Ti₁₁Lu₁₂PO₄₁N in No. 8; ML-r²SCAN; ΔH_f -3.49 eV atom⁻¹
Ir₉ZnAl₄Mn₆Ca₆(10-10) surface in No. 164; ML-r²SCAN; work function 3.16 eV
Ti₃Ga deposited on AlN (0001); ML-r2SCAN with HSE06 band edges (remark: this method failed a lab check); electron Schottky barrier 2.80 eV
SiGe (110)/TiO₂ (110) (P4₂/mnm) interface; ML-r2SCAN+rVV10 (remark: this method failed a lab check); ideal work of separation (W_sep) 1.17 J/m^2
YSb₂ in No. 64, one yttrium and one antimony atom with their lattice sites swapped, charge: 0; ML-r2SCAN+rVV10; energy required to interchange two atoms on nearby lattice sites 2.61 eV
K2SnCl4·H2O in Pnma; ML-HSE; clamped-ion dielectric permittivity ε(∞) 2.88
Ca2CuNi2 in P-6m2; ML-r²SCAN; ΔH_f -0.08 eV atom⁻¹
CsIn₇Si₂Pd₈(010) surface in No. 65; an ML model of the study of adsorption in HSE06 (starting from r2SCAN+rVV10's structures); O adsorption energy (HSE06) 1.05 eV
Ga₄Zn₁₅Y in No. 123; ML-r²SCAN; predicted band-gap energy 0.00 eV
Ce(001) on MgF2(110) (rutile structure); ML-r2SCAN+rVV10 with HSE06 band edges; electron Schottky barrier 1.90 eV
ZnO/InAlN (In fraction 0.1875) heterojunction, coherently strained to (0001)-oriented Cd₀.₁₈₇₅Zn₀.₈₁₂₅O; ML-HSE06 + SOC (remark: this method failed a lab check); conduction band offset E_c(In₀.₁₈₇₅Al₀.₈₁₂₅N) − E_c(ZnO) 0.72 eV
SnW2S8 in P2/c, (001) surface; ML-r²SCAN; specific surface energy 0.06 J/m^2
melt-quenched amorphous Co₅₉Fe₂₆B₉Nb₆; ML-r²SCAN (remark: a learned potential made the glass; the modulus is about 15% above a fully relaxed glass's); E-modulus 162 GPa
Na₃BP₂ in No. 14, silicon replacing boron; ML-DD-RSH-CAM (remark: further charges may be stable); charge-state transition level (0/+1) referenced to the VBM 1.32 eV
NiNb2Tc2O10 in P-1; ML-HSE; predicted band-gap energy 2.49 eV
ZnMg₁₄O₁₅ in No. 87; ML-r2SCANh (remark: without LO-TO splitting); maximum zone-center phonon frequency (no LO-TO splitting) 612 cm-1